Approximate values from a learned model for real and hypothetical materials:

When amorphous Si0.74Ba0.26O1.29N0.3 is calculated with ML-r2SCAN+rVV10 (remark: a learned potential made the glass), the energy of formation ΔEf is -2.71 eV atom⁻¹.

When CaPtGa in #71 is calculated with ML-DFT (r2SCAN), the estimated Eg is 0.00 eV.

We ran ML-r2SCAN+rVV10 with HSE06 band edges on La on Sr's site in Sr2CaP2 in Ibam (in the growth that favours it most) (remark: further charges may be stable) and found that its ΔHf (EF = E_VBM + Eg/2) is 0.29 eV.

When bilayer BiOI is calculated with ML-r2SCAN+rVV10 (remark: this method failed a lab check), the work of separation is 0.270 J m⁻².

When the (11-20) surface of CdZn4S5 in P3m1 (from the bulk band edges) is calculated with ML-hybrid DFT (HSE06), the valence band maximum below the vacuum level is 6.37 eV.

We ran ML-r2SCAN with HSE06 band edges on a carbon-on-arsenic substitution (CAs) in Ta4Co5As5 in #82 (remark: further charges may be stable) and found that its (0/−) acceptor level above the valence band is 1.14 eV.

We ran ML-DFT (r2SCAN) on the (100) surface of HgHfSiO5 in C2/c and found that its surface energy per unit area is 0.73 J m⁻².

We ran ML-DFT (r2SCAN) on CuCrVTe4 in #74 and found that its modulus of rigidity (G) is 23.3 GPa.

We ran ML-r2SCAN+rVV10 on Si12H22CdCl2N4O2 in #2 and found that its effective mass (holes) is 5.0 m0.

We ran ML-r2SCAN+rVV10 on Fr6Nd2Ni2Os3Cl20 in C222 and found that its electron effective mass is 13.8 m0.

When Rb2Na2IrO4 in #12 is calculated with ML-hybrid DFT (HSE06), the high-frequency dielectric constant is 3.37.

We ran ML-DFT (r2SCAN) on Rh alloyed with C (T = 750 K) and found that its intergranular segregation free energy is -0.73 eV.

When TaPd3S4(121) surface in #84 is calculated with ML-r2SCAN+rVV10, the E_vac − EF is 5.32 eV.

When amorphous Te59Zr25Ge16 oxide is calculated with ML-r2SCAN+rVV10 (remark: a learned potential made the glass), the Young's modulus is 56 GPa.

When amorphous Se68Si19Ga13 is calculated with ML-r2SCAN+D3 (remark: a learned potential made the glass), the per-atom formation energy is -0.40 eV atom⁻¹.

We ran ML-optB86b-vdW on Na2C13(ZnH4) in P3 and found that its estimated Eg is 0.00 eV.